- orthorhombic Co₂YSn (Amm2): ML-r2SCAN highest spin moment in any atom-centred sphere 1.7 μB